According to ML-r2SCAN with HSE06's shift, amorphous W58Al21Zr17B4 oxynitride with 45% N (remark: a learned potential made the glass; this method failed a lab check) has a predicted Tauc-plot optical bandgap of 3.11 eV.
According to ML-r2SCAN with HSE06's shift, amorphous 60.8HfO2·10.5Sc2O3·17.7TiO2·11ZrO2 (remark: a learned potential made the glass; this method failed a lab check) has a predicted Tauc-plot optical bandgap of 4.42 eV.
At the ML-r2SCAN with HSE06's shift level, a-Si0.86Y0.14O0.809N0.747 (remark: a learned potential made the glass; this method failed a lab check) shows a predicted Tauc-plot optical bandgap of 4.82 eV.
At the ML-r2SCAN with HSE06's shift level, a-Zn10Sb23Se67 (remark: a learned potential made the glass; this method failed a lab check) shows a predicted Tauc-plot optical bandgap of 1.29 eV.
According to ML-r2SCAN with HSE06's shift, amorphous Si66Ti21Ca13 oxide (remark: a learned potential made the glass; this method failed a lab check) has a predicted Tauc-plot optical bandgap of 4.71 eV.
According to ML-r2SCAN with HSE06's shift, amorphous 62.8ZrO2·16.3Nb2O5·20.9TiO2 (remark: a learned potential made the glass; this method failed a lab check) has a predicted Tauc-plot optical bandgap of 4.27 eV.
According to ML-r2SCAN with HSE06's shift, a-Ge20Te46Se34 (remark: a learned potential made the glass; this method failed a lab check) has a predicted Tauc-plot optical bandgap of 0.92 eV.
According to ML-r2SCAN with HSE06's shift, amorphous Sb43Si12Ta8Te37 (remark: a learned potential made the glass; this method failed a lab check) has a predicted Tauc-plot optical bandgap of 0.61 eV.
At the ML-r2SCAN with HSE06's shift level, amorphous 90.4TiO2·8.1ZrO2·1.5La2O3 (remark: a learned potential made the glass; this method failed a lab check) shows a predicted Tauc-plot optical bandgap of 4.04 eV.
According to ML-r2SCAN with HSE06's shift, amorphous 70.1SiO2·29.9Ta2O5 (remark: a learned potential made the glass; this method failed a lab check) has a predicted Tauc-plot optical bandgap of 5.13 eV.
According to ML-r2SCAN with HSE06's shift, amorphous 66.7TeO2·20Nb2O5·13.3Sc2O3 (remark: a learned potential made the glass; this method failed a lab check) has a predicted Tauc-plot optical bandgap of 3.78 eV.
At the ML-r2SCAN with HSE06's shift level, amorphous Si74Y26 oxynitride with 44% N (remark: a learned potential made the glass; this method failed a lab check) shows a predicted Tauc-plot optical bandgap of 4.77 eV.
According to ML-r2SCAN with HSE06's shift, amorphous Sn62Al32In6 oxide (remark: a learned potential made the glass; this method failed a lab check) has a predicted Tauc-plot optical bandgap of 2.73 eV.
At the ML-r2SCAN with HSE06's shift level, amorphous Ga5Se70Te25 (remark: a learned potential made the glass; this method failed a lab check) shows a predicted Tauc-plot optical bandgap of 0.93 eV.
At the ML-r2SCAN with HSE06's shift level, amorphous Ni41B41Sr18 oxide (remark: a learned potential made the glass; this method failed a lab check) shows a predicted Tauc-plot optical bandgap of 4.65 eV.
According to ML-r2SCAN with HSE06's shift, amorphous Sb23Ge5Se72 (remark: a learned potential made the glass; this method failed a lab check) has a predicted Tauc-plot optical bandgap of 1.31 eV.
According to ML-r2SCAN with HSE06's shift, a-AlO1.167N0.222 (remark: a learned potential made the glass; this method failed a lab check) has a predicted Tauc-plot optical bandgap of 4.88 eV.
At the ML-r2SCAN with HSE06's shift level, a-Sn11Ge24Te65 (remark: a learned potential made the glass; this method failed a lab check) shows a predicted Tauc-plot optical bandgap of 0.34 eV.
According to ML-r2SCAN with HSE06's shift, In61Si39 metallic glass (remark: a learned potential made the glass; this method failed a lab check) has a predicted Tauc-plot optical bandgap of 0.67 eV.
According to ML-r2SCAN with HSE06's shift, a-La0.54Al0.46O0.659N0.561 (remark: a learned potential made the glass; this method failed a lab check) has a predicted Tauc-plot optical bandgap of 3.31 eV.
At the ML-r2SCAN with HSE06's shift level, amorphous 81.7HfO2·10.1Ta2O5·8.3La2O3 (remark: a learned potential made the glass; this method failed a lab check) shows a predicted Tauc-plot optical bandgap of 5.12 eV.
At the ML-r2SCAN with HSE06's shift level, non-crystalline silicon aluminum oxynitride (Al/(Si+Al) = 0.42, N/(N+O) = 0.37) (remark: a learned potential made the glass; this method failed a lab check) shows a predicted Tauc-plot optical bandgap of 5.34 eV.
According to ML-r2SCAN with HSE06's shift, a-Ga12Sb27Se56S5 (remark: a learned potential made the glass; this method failed a lab check) has a predicted Tauc-plot optical bandgap of 1.44 eV.
According to ML-r2SCAN with HSE06's shift, amorphous Sb33Se67 (remark: a learned potential made the glass; this method failed a lab check) has a predicted Tauc-plot optical bandgap of 1.25 eV.